monoclinic InMgAgSe$_3$ (space group Cm), Tb dopant on an Ag site | ML-HSE (remark: further charges may be stable; 4f levels left out) | charge-state transition level (+/0) referenced to the VBM: 1.14 eV
amorphous Sr50Al29Ta21 oxide | ML-r²SCAN (remark: a learned potential made the glass) | predicted band gap including tail states: 4.00 eV
KNb₀.₇₅Ta₀.₂₅O₃–Ba₀.₅Pb₀.₅Sn₀.₂₅Ti₀.₇₅O₃ heterointerface grown on KNbO₃(001) | an ML model of a dielectric-dependent hybrid+SOC (remark: this method failed a lab check) | valence band offset of KTa₀.₂₅Nb₀.₇₅O₃ with respect to Ba₀.₅Pb₀.₅Sn₀.₂₅Ti₀.₇₅O₃: -0.53 eV
Li₂LaCeO₂Se₂ (space group P4mm) | ML-r²SCAN | predicted Eg: 0.70 eV
SrGa₂As₂ (space group P2/m), Alᵢ, growth conditions most conducive to defect formation | ML-r2SCAN with HSE06 band edges (remark: further charges may be stable) | formation energy with the Fermi level at midgap: 2.96 eV
TiV₂Co₄Pd₂ (space group P4̄b2) | ML-GGA-PBEsol | bulk resistivity at room temperature: 41.8 uOhm cm
K₄CSbO₈ (space group Cmmm) | ML-r2SCAN+U and HSE06 | static relative permittivity: 7.1
V₂AgIrO₆ (space group C2/m), v(V)⁰, under vanadium-rich conditions | ML-r²SCAN | formation enthalpy: 6.40 eV